{"formula": "CeSnAsN", "sg": "No. 166", "case": "N diffusion via vacancies, ion charge: -3, path: the easiest", "xc": "ML-HSE06 on a learned potential's paths", "migration energy [eV]": 1.43}